README: all listed values are machine-learned estimates of what the stated method would give and should not be cited as calculations or measurements. Some random noise has been added.

Here the best-site segregation energy (interface minus semiconductor interior) for Se occupying one Si site located at the Si(111)/LaH₂ (relaxed from COD 1538926) boundary (remark: an idealized interface) is given by estimated r2SCAN as -1.6 eV.
As for the Ru_i defect at the V₃Pt/Si(111) interface (remark: an idealized interface), the segregation energy (final minus initial energy as the dopant leaves the semiconductor interior for the best interface site) with estimated r2SCAN comes out at -2.30 eV.
The estimated r2SCAN data give the solute segregation energy (energy with the dopant at its preferred interface site less that with it in the semiconductor) for an interstitial Ta atom at the plane of contact between Yb₃Ge₅ and Ge(100) (remark: an idealized interface) as -2.23 eV.
Modelling Te occupying one Si site where CuAl₂ meets Si(100) (remark: an idealized interface) with estimated r2SCAN, one finds that the dopant segregation energy (best interface site relative to the semiconductor interior, negative if the interface is preferred) is -2.24 eV.
Note on F at an interstitial site at the interface that Si(100) forms with NiGe (MnP type) (remark: an idealized interface): best-site segregation energy with estimated r2SCAN is -1.2 eV.
The estimated r2SCAN functional places the segregation energy for an extra Ti atom between lattice sites at the interface of Sc (hcp) on Si(100) (remark: an idealized interface) at -1.53 eV.
In the estimated r2SCAN description of an interface between Ta₂AlC and Si(100) containing N substituting for Si (remark: an idealized interface), the interface segregation energy (referenced to the dopant inside the semiconductor, negative if the best interface site attracts it) is -2.2 eV.
Note on the Te_Si substitutional defect at the junction of NiAs and SiGe(100) (remark: an idealized interface): segregation energy (minimum dopant energy over interface sites minus its energy within the semiconductor) with estimated r2SCAN is -1.93 eV.
Estimated r2SCAN | Y₃Si₅ on Ge(100) with the N-on-Ge substitution at the interface (remark: an idealized interface) | interfacial segregation energy (energy at the preferred interface site, taking the semiconductor interior as zero) | -2.6 eV
Estimated r2SCAN interfacial segregation energy for Ga substituting for Si placed at the PdGa₅-on-Si(100) interface (remark: an idealized interface): -1.2 eV.
Estimated r2SCAN puts the dopant segregation energy (positive if the dopant prefers the semiconductor interior to every interface site) for the Sn_Si substitutional defect at the interface of SiGe(100) with an overlayer of Lu (remark: an idealized interface) at about 0.0 eV.
For Pd on SiGe(100) with Bi at a site normally held by Si at the interface (remark: an idealized interface), the dopant segregation energy (best interface site relative to the semiconductor interior, negative if the interface is preferred) at the estimated r2SCAN level of theory is -1.3 eV.
Estimated r2SCAN puts the segregation energy (best interface site versus semiconductor bulk, negative values favour pile-up) for a single Ta interstitial sitting between the TiB₂ (AlB2 type) film and the Si(111) surface (remark: an idealized interface) at -2.15 eV.
